Machine-learning estimates, not calculations

diamond cubic Si (Fd-3m), Ge at a site normally held by Si with one F atom in place of a host Si atom as its nearest neighbour
functional: ML-estimated HSE06
association energy for F_Si(+2) + Ge_Si(0) → F_Si–Ge_Si(+2): 0.36 eV

GaSb (F-43m), Sc(i)(+3), zinc-blende
functional: ML-r2SCAN
migration barrier: 1.15 eV

monoclinic HfO2, complex of Nb occupying one Hf site and the Fe_Hf substitutional defect at nearest-neighbour separation
functional: ML-predicted HSE06
remark: shallow levels aren't counted
+2/+1 level below the conduction band minimum: 5.19 eV

wurtzite GaN (P63mc), nearest-neighbour pair of Sn on the Ga sublattice and Fe at an interstitial site
functional: ML-estimated HSE06
charge-neutral pair binding energy: 0.06 eV